However they are worded, all statements below give machine-learned estimates of the named method's results, not calculations or measurements. Some random noise has been added.

In the estimated r2SCAN description of the Li_i defect at the interface that Si(001) forms with amorphous Sc0.9Hf0.1O1.55 (remark: an idealized interface; a learned potential made the glass), the best-site segregation energy (interface minus semiconductor interior) is -2.12 eV.
Here the relaxed work of separation for Ag(111) in contact with tetragonal zirconia-type ZrO2(001) across an interface containing a sheet density of 1.2e15 Cr atoms per cm² (remark: this method failed a lab check: a work of adhesion's change between two substrates) is given by estimated r2SCAN+rVV10 as 1.77 J/m2.
System: a single Ni atom replacing W and interstitial Cr on neighbouring sites in bulk 2H-WS2; functional: estimated HSE06; defect binding energy (pair and separate parts all uncharged, positive means bound): about 4.02 eV.
The estimated HSE06 data give the neutral-state binding energy for a single Sc interstitial paired with C at an interstitial site at nearest-neighbour distance in zinc-blende GaP as 2.72 eV.
Estimated r2SCAN | the Bi(0001)/YVO4(100) (zircon structure) boundary decorated with Cr impurities at 4.5e14 cm⁻² (remark: not checked against measurements) | relaxed work of separation (impurity left on the energetically preferred surface) | 0.7 J/m2
Result for the Na-on-Si substitution and an extra H atom between lattice sites side by side in Si (Fd-3m) (remark: all defects neutral), estimated HSE06 level, binding energy: 2.0 eV.
